Machine-learning estimates, not calculations

Crystal	Method	Remark	W$_{sep}$ [J m⁻²]
R-3m Ba2PCl(10-14) on Fm-3m Mg2Si(110)	ML-estimated r2SCAN+rVV10	-	0.9
Pt(001) on a N-terminated Ti$_3$AlN(111) substrate	ML-estimated r2SCAN+rVV10	this method has passed no lab check, and failed one on pairs that react	4.7
La(111) on an O-terminated PdCoO$_2$(0001) substrate	ML-estimated r2SCAN+rVV10	this method has passed no lab check, and failed one on pairs that react	5.2
film of hexagonal NiSb(10$\bar{1}$1) on tetragonal AcOBr(001)	ML-estimated r2SCAN+rVV10	this method failed a lab check: work of separation	0.4
Immm V3B4(110) on Fm-3m PtIn2(111)	ML-estimated r2SCAN+rVV10	-	2.1
film of monoclinic TaAs$_2$(20$\bar{1}$) on face-centered cubic Pb(100)	ML-estimated r2SCAN+rVV10	-	1.2
film of hexagonal Ti(0001) on orthorhombic Sr$_2$Si(100)	ML-estimated r2SCAN+rVV10	this method failed a lab check: work of separation	1.6
cubic Na₂Se (110)/cubic K₂PtCl₆ (100) interface	ML-estimated r2SCAN+rVV10	-	0.4
Tl(0001) on a LaAlO$_3$(10$\bar{1}$4) substrate	ML-estimated r2SCAN+rVV10	this method failed a lab check: a work of adhesion's change between two substrates	0.5
R-3c Ni3C(10-14) on F-43m AlAs(110)	ML-estimated r2SCAN+rVV10	this method failed a lab check: work of separation	2.9
film of hexagonal Zn(0001) on hexagonal BeO(0001)A	ML-estimated r2SCAN+rVV10	this method failed a lab check: work of separation	1.3
P4/mmm CuAu(001) on P21/m ZrS3(001)	ML-estimated r2SCAN+rVV10	this method failed a lab check: work of separation	1.6
I4/mmm ZrAl3(101) on F-43m InP(110)	ML-estimated r2SCAN+rVV10	this method failed a lab check: work of separation	1.8
film of rhombohedral Y$_2$C(0001) on hexagonal ScB$_2$(0001)	ML-estimated r2SCAN+rVV10	-	4.6
film of D0a Cu$_3$Al(001) on orthorhombic Pd$_3$Te$_2$(110)	ML-estimated r2SCAN+rVV10	-	2.4
film of TaN(10$\bar{1}$0) [P$\bar{6}$m2] on tetragonal MoSi$_2$(101)	ML-estimated r2SCAN+rVV10	-	2.3
La(001) on BaO(110) (rock salt structure)	ML-estimated r2SCAN+rVV10	this method failed a lab check: a work of adhesion's change between two substrates	1.4
Zn(0001) on Bi2O3(−101) (bismite structure)	ML-estimated r2SCAN+rVV10	this method failed a lab check: a work of adhesion's change between two substrates	0.7
film of β-Ta$_2$N(11$\bar{2}$$\bar{1}$) on orthorhombic WTe$_2$(001)	ML-estimated r2SCAN+rVV10	-	1.2
film of hexagonal close-packed Lu(10$\bar{1}$1) on orthorhombic Nb$_2$B$_3$(010)	ML-estimated r2SCAN+rVV10	-	4.1
film of hexagonal Cd(0001) on rhombohedral Ni$_3$S$_2$(10$\bar{1}$1)	ML-estimated r2SCAN+rVV10	-	1
I4/mmm Pt2Si(101) on Cmcm VB(010)	ML-estimated r2SCAN+rVV10	-	3.8
film of hexagonal Mg(0001) on hexagonal HfB$_2$(10$\bar{1}$1)	ML-estimated r2SCAN+rVV10	-	2.2
I4/m Ti4O5(001) on P4/nmm PbBrF(001)	ML-estimated r2SCAN+rVV10	this method failed a lab check: work of separation	0.7
film of hexagonal Zr$_5$Si$_3$(10$\bar{1}$0) on hexagonal Nb$_2$GaC(0001)	ML-estimated r2SCAN+rVV10	-	4.6
film of face-centered cubic Pd(111) on hexagonal HfB$_2$(0001)	ML-estimated r2SCAN+rVV10	-	5.8
film of β-Co(110) on rhombohedral RbLuSe$_2$(10$\bar{1}$4)	ML-estimated r2SCAN+rVV10	this method failed a lab check: work of separation	1
film of CaF2-type NiSi$_2$(110) on bcc Cs(110)	ML-estimated r2SCAN+rVV10	-	0.9
film of Fe2P-type Pd$_2$Si(10$\bar{1}$0) on cotunnite-type BaH$_2$(011)	ML-estimated r2SCAN+rVV10	this method failed a lab check: work of separation	1.6
film of cubic RuAl(100) on tetragonal K$_2$UO$_4$(001)	ML-estimated r2SCAN+rVV10	this method failed a lab check: work of separation	0.9
Pm-3m Ti3InN(100) on Fm-3m K2Te(111)	ML-estimated r2SCAN+rVV10	this method failed a lab check: work of separation	0.4
film of cubic PtAl(111) on body-centered cubic Ta(110)	ML-estimated r2SCAN+rVV10	-	4.4